Estimates for ideal, clean interfaces

When a film of D0a TaNi3(010) on cubic Li2Se(111) is calculated with ML-estimated r2SCAN+rVV10 (remark: this method failed a lab check: work of separation), the W_sep is 1.3 J/m2. We ran ML-estimated r2SCAN+rVV10 on a film of fcc Rh(110) on cubic NaCl(100) (remark: this method failed a lab check: work of separation) and found that its W_sep is 0.8 J/m2. When a film of bcc W(111) on fcc Pd(110) is calculated with ML-estimated r2SCAN+rVV10, the W_sep is 5.6 J/m2. When a film of rock-salt InTe(100) on cubic GaAs(100) is calculated with ML-estimated r2SCAN+rVV10 (remark: this method failed a lab check: work of separation), the W_sep is 0.8 J/m2. We ran ML-estimated r2SCAN+rVV10 on a film of fcc Pt(110) on trigonal GaPO4(10-12) (remark: this method failed a lab check: work of separation) and found that its W_sep is 1.5 J/m2. We ran ML-estimated r2SCAN+rVV10 on Fm-3m TaC(100) on Fm-3m Co2MnGa(110) and found that its W_sep is 2.9 J/m2. We ran ML-estimated r2SCAN+rVV10 on a film of Heusler Co2MnSn(100) on orthorhombic CrB(111) and found that its W_sep is 4.6 J/m2. We ran ML-estimated r2SCAN+rVV10 on P6/mmm ThNi2(10-10) on Pm-3m ZrRu(110) and found that its W_sep is 4.3 J/m2.